Estimates for ideal, clean interfaces

Compound; Functional; Remark; Work of separation per unit area [J m⁻²]
Cmcm BaPdS2(110) on I-42d CuInS2(101); ML-r2SCAN+rVV10; -; 0.61
Pm-3m Sc3InN(110)/Fm-3m AgCl(110) interface; ML-r2SCAN+rVV10; this method failed a lab check: work of separation; 2.21